ML-r²SCAN, quasi-harmonic to first order gives Sc2CdB (scandium cadmium boride) (space group No. 59) an average linear CTE at room temperature (r2SCAN) of 11 ×10⁻⁶ K⁻¹.